Estimates, from a fitted model

For each compound: ML-estimated coefficient of linear thermal expansion [10⁻⁶/K]; ML-estimated Debye temperature [K]
B$_{2}$CDyPt$_{2}$: 7.7 343
ErKO$_{8}$W$_{2}$: 10.1 316
Bi$_{2}$O$_{6}$Se: 11.5 284
La2Zn: 12.1 172
CaTi$_{3.9}$Fe$_{0.1}$Co$_{3}$O$_{12}$: 9.8 635
Zn$_{0.14}$Co$_{0.86}$O: 13.0 490
Zn3Cd6B4H6O18: 10.4 350
SrTi2B2O8: 8.4 517
Si$_{3}$Y: 13.1 468
O$_{12}$Sb$_{5}$Tb$_{3}$ (I$\bar{4}$3m, cubic): 9.6 310
CIO$_{3}$Sc (P$\bar{6}$2c, hexagonal): 12.5 267
Y$_{0.778}$Lu$_{0.219}$Yb$_{0.003}$V$_{0.94}$Mn$_{0.06}$O$_{4}$ (I4$_{1}$/amd, tetragonal): 4.5 453
B$_{3}$H$_{5}$MnO$_{8}$: 18.4 502
CdFeGe2O6: 8.7 411
S$_{5}$Si$_{3}$: 13.8 254
lead(II) tellurate (I4$_{1}$/a, tetragonal): 12.8 252